## Al2AsLaN2Ru in Cmm2, No. 35
ML-DFT (r2SCAN) results
intrinsic resistivity at 300 K: 53 μΩ-cm

## BaN5 in R-3, No. 148
ML-DFT (r2SCAN) results
intrinsic resistivity at 300 K: 75 μΩ-cm

## Lu3InSe2 in I4/mmm
ML-DFT (r2SCAN) results
intrinsic resistivity at 300 K: 32.2 μΩ-cm

## NbSbTi2 in P4/mmm, No. 123
ML-DFT-PBEsol results
intrinsic resistivity at 300 K: 26.8 μΩ-cm

## Ag2SeS in Cm
ML-DFT (r2SCAN) results
intrinsic resistivity at 300 K: 57 μΩ-cm

## Ni3Ti in Pmmn, No. 59
ML-DFT-PBEsol results
intrinsic resistivity at 300 K: 22.3 μΩ-cm

## C6La2Y in Pmmm, No. 47
ML-DFT (r2SCAN) results
intrinsic resistivity at 300 K: 21.5 μΩ-cm

## C2NiY in Amm2, No. 38
ML-DFT (r2SCAN) results
intrinsic resistivity at 300 K: 67 μΩ-cm

## LaRh2 in Fd-3m
ML-PBEsol + SOC results
intrinsic resistivity at 300 K: 31.7 μΩ-cm

## Cu3S16Ti12V in P-6m2, No. 187
ML-PBEsol + SOC results
intrinsic resistivity at 300 K: 116 μΩ-cm

## CuNaSb in P6_3mc, No. 186
ML-DFT (r2SCAN) results
intrinsic resistivity at 300 K: 23.8 μΩ-cm

## EuP2Zn2 in P-3m1, No. 164
ML-DFT (r2SCAN) results
intrinsic resistivity at 300 K: 38.9 μΩ-cm

## CaH7Ni5 in P6_3mc, No. 186
ML-DFT (r2SCAN) results
intrinsic resistivity at 300 K: 31.7 μΩ-cm

## HfH2 in I4/mmm
ML-DFT (r2SCAN) results
intrinsic resistivity at 300 K: 14.2 μΩ-cm

## Sc3GaB in Pm-3m
ML-PBEsol + SOC results
intrinsic resistivity at 300 K: 102 μΩ-cm

## MgSc3Zn4 in Im-3m, No. 229
ML-DFT (r2SCAN) results
intrinsic resistivity at 300 K: 22.2 μΩ-cm

## Mo3N8NdTi3Zr in P-6m2, No. 187
ML-DFT-PBEsol results
intrinsic resistivity at 300 K: 57 μΩ-cm

## B3Cr4Ga4Hf2 in R-3m, No. 166
ML-DFT (r2SCAN) results
intrinsic resistivity at 300 K: 72 μΩ-cm

## Sc3Si in R-3m, No. 166
ML-DFT (r2SCAN) results
intrinsic resistivity at 300 K: 92 μΩ-cm

## MnInAgAu in P-6m2
ML-DFT-PBEsol results
intrinsic resistivity at 300 K: 13.4 μΩ-cm

## Fe2W5 in R-3m, No. 166
ML-DFT (r2SCAN) results
intrinsic resistivity at 300 K: 24.2 μΩ-cm

## CaCl5V6 in P-62m, No. 189
ML-DFT (r2SCAN) results
intrinsic resistivity at 300 K: 127 μΩ-cm

## Zr5Y3B in P63/mcm
ML-DFT (r2SCAN) results
intrinsic resistivity at 300 K: 145 μΩ-cm

## CaGaSn in R3m, No. 160
ML-DFT (r2SCAN) results
intrinsic resistivity at 300 K: 51 μΩ-cm

## Zr2Ni2AgH in P4/nmm
ML-DFT-PBEsol results
intrinsic resistivity at 300 K: 32.0 μΩ-cm

## Ga2In5Sn2 in C2/m, No. 12
ML-PBEsol + SOC results
intrinsic resistivity at 300 K: 33.2 μΩ-cm

## YP2 in Pnma
ML-DFT (r2SCAN) results
intrinsic resistivity at 300 K: 60 μΩ-cm

## CaGa2Li in Cmcm, No. 63
ML-PBEsol + SOC results
intrinsic resistivity at 300 K: 26.6 μΩ-cm

## Ta2Se3 in Pma2
ML-PBEsol + SOC results
intrinsic resistivity at 300 K: 142 μΩ-cm

## PbPt5Si in P4/mmm, No. 123
ML-DFT (r2SCAN) results
intrinsic resistivity at 300 K: 23.1 μΩ-cm

## Tb2Ir6InAl9 in P6/mmm
ML-DFT (r2SCAN) results
intrinsic resistivity at 300 K: 25.1 μΩ-cm

## Cu7Ge7Mn6Nb in R-3, No. 148
ML-DFT-PBEsol results
intrinsic resistivity at 300 K: 75 μΩ-cm